Estimates for ideal, clean interfaces

TiTe₂(0001)/Zr₅Ge₃(101̄0) interface | ML-r2SCAN+rVV10 | work of separation 1.97 J/m²
Pt₂B(0001)/Cs(110) interface | ML-r2SCAN+rVV10 | work of separation 1.44 J/m²
NbSi₂(101̄1)/Zn₃Mo₂O₉(001) interface | ML-r2SCAN+rVV10 (remark: this method failed a lab check: work of separation) | work of separation 1.09 J/m²
NbC(100)/perovskite CaSnO₃(001) interface | ML-r2SCAN+rVV10 (remark: this method failed a lab check: work of separation) | work of separation 1.83 J/m²
HfH₂(112)/RbYS₂(101̄1) interface | ML-r2SCAN+rVV10 (remark: this method failed a lab check: work of separation) | work of separation 0.87 J/m²
Ti₅Se₄(110)/HfB₂(0001) interface | ML-r2SCAN+rVV10 | work of separation 2.5 J/m²
Rb₂Te(111)/MgAl₂Se₄(0001) interface | ML-r2SCAN+rVV10 | work of separation 0.16 J/m²
FePt(001)/ZnSe(100) interface | ML-r2SCAN+rVV10 (remark: this method failed a lab check: work of separation) | work of separation 1.86 J/m²
BaSrTi₂O₆(100) [perovskite (110)]/Ca₃WO₆(101̄) interface | ML-r2SCAN+rVV10 | work of separation 1.61 J/m²
Cu₃Sn(001)/Tb(0001) interface | ML-r2SCAN+rVV10 | work of separation 2.86 J/m²
V₅Si₃(101)/Zr₃Al₃C₅(0001) interface | ML-r2SCAN+rVV10 | work of separation 3.22 J/m²
Imma Zn2SnO4(001) [spinel (100)] on Fm-3m LiF(100) | ML-r2SCAN+rVV10 | work of separation 0.67 J/m²
Sc₅Si₃(101̄0)/P(010) interface | ML-r2SCAN+rVV10 (remark: this method failed a lab check: work of separation) | work of separation 2.1 J/m²
F-43m GaP(100) on Fd-3m Si(100) | ML-r2SCAN+rVV10 | work of separation 2.36 J/m²
Ni₃S₂(101̄1)/TiPtGe(100) interface | ML-r2SCAN+rVV10 (remark: this method failed a lab check: work of separation) | work of separation 2.28 J/m²
Fd-3m LaRh2(110) on P63/mcm Hf5Si3(10-10) | ML-r2SCAN+rVV10 | work of separation 4.96 J/m²